Compound; Symmetry; Case; Functional; Result
strontium oxide (SrO); #225; (100) face; ML-RPBE; Cl adsorption energy (RPBE) 0.13 eV
RbBC8; P-6; (10-10) surface; ML-RPBE; RPBE-calculated adsorption energy E_ads for OH -0.57 eV
SrNi3Ga2(11-20) slab; #191; -; ML-BEEF-vdW, on RPBE's structures; adsorption energy ΔE_S calculated with the BEEF-vdW functional -2.36 eV
ZnSe2; Pnnm; (010) surface; ML-r2SCAN; *OH adsorption energy ΔE from r2SCAN 0.88 eV
Ti3Cu2(101) slab; #139; -; ML-RPBE; RPBE-calculated adsorption energy E_ads for OH -2.02 eV
ZrGaMo5; P4/mmm; (110) surface; ML-RPBE; O adsorption energy (RPBE) -1.80 eV
Pr2Mg18Cu4GeS25(011) slab; #62; -; ML-r2SCAN; DFT-r2SCAN adsorption energy of atomic hydrogen -0.21 eV
Sr2Pd6Sn(001) slab; #12; -; ML-RPBE; H adsorption energy (RPBE) -0.55 eV
LaSc7W8C14(3-2-12) slab; #148; -; ML-RPBE; H adsorption energy (RPBE) -0.77 eV
Li3Cu2Bi5S5(001) slab; #38; -; an ML model of the study of adsorption in HSE06 (starting from r²SCAN's structures); hybrid-DFT (HSE06) adsorption energy for *S 0.16 eV
In3Sn4Bi(10-2) slab; #11; -; ML-RPBE; RPBE-calculated adsorption energy E_ads for CO -0.02 eV
Zr3NbFe8; R3m; (11-23) surface; ML-r2SCAN; DFT-r2SCAN adsorption energy of atomic hydrogen -0.98 eV
MnTi7S16(201) slab; #10; -; ML-RPBE; H adsorption energy (RPBE) -0.28 eV
ScFe2CP; Cmcm; (130) surface; ML-RPBE; RPBE-calculated adsorption energy E_ads for CO -1.74 eV
BaZn2(112) slab; #74; -; ML-RPBE; N adsorption energy (RPBE) -0.02 eV
calcium ruthenium trioxide (CaRuO3); #194; (10-10) face; ML-RPBE; S adsorption energy (RPBE) -0.53 eV
Ca23PdSn4O32(110) slab; #65; -; ML-RPBE; O adsorption energy (RPBE) 2.10 eV
VNi2H3(001) slab; #64; -; ML-r2SCAN; DFT-r2SCAN adsorption energy of atomic hydrogen -0.45 eV
SrLaY2(111) slab; #38; -; ML-r2SCAN; DFT-r2SCAN adsorption energy of atomic oxygen -3.60 eV
Ta2WAu; P4/mmm; (101) surface; ML-r2SCAN; *H2O adsorption energy ΔE from r2SCAN -0.93 eV
BGaO3(110) slab; #221; -; an ML model of the study of adsorption in HSE06+D4 (starting from r²SCAN's structures); ΔE_ads of H (HSE06-D4) 0.62 eV
NiTa8; I4/mmm; (110) surface; ML-r2SCAN; DFT-r2SCAN adsorption energy of atomic hydrogen -1.14 eV
RbNaZn2P2(10-11) slab; #164; -; an ML model of the study of adsorption in HSE06 (starting from r²SCAN's structures); HSE06 adsorption energy of CO -0.36 eV
K2Nb6Cu33P3S33(111) slab; #8; -; an ML model of the study of adsorption in HSE06+D4 (starting from r²SCAN+rVV10's structures); ΔE_ads of O (HSE06-D4) 0.89 eV
Y4Au3B(104) slab; #123; -; an ML model of the study of adsorption in HSE06 (starting from r²SCAN's structures); HSE06 adsorption energy of OH -2.19 eV
Mn2Cr13Cu5S24(001) slab; #115; -; an ML model of the study of adsorption in HSE06+D4 (starting from r²SCAN's structures); ΔE_ads of F (HSE06-D4) 0.02 eV
MgIn2SnAs4(001) slab; #121; -; an ML model of the study of adsorption in HSE06+D4 (starting from r²SCAN's structures); ΔE_ads of S (HSE06-D4) -0.32 eV
Zr5NbC6(10-2) slab; #12; -; ML-BEEF-vdW, on RPBE's structures; adsorption energy ΔE_O calculated with the BEEF-vdW functional -0.16 eV
MoMn3C(113) slab; #115; -; an ML model of the study of adsorption in HSE06 (starting from r²SCAN's structures); hybrid-DFT (HSE06) adsorption energy for *F -1.42 eV
niobium-germanium (Nb3Ge); #86; (110) face; an ML model of the study of adsorption in HSE06+D4 (starting from r²SCAN's structures); ΔE_ads of N (HSE06-D4) -1.80 eV
Ba4Sr2C9(13-1) slab; #12; -; an ML model of the study of adsorption in HSE06 (starting from r²SCAN+rVV10's structures); hybrid-DFT (HSE06) adsorption energy for *H -0.22 eV
Ti2PtIn3; Cmmm; (131) surface; ML-r2SCAN; DFT-r2SCAN adsorption energy of atomic oxygen -2.33 eV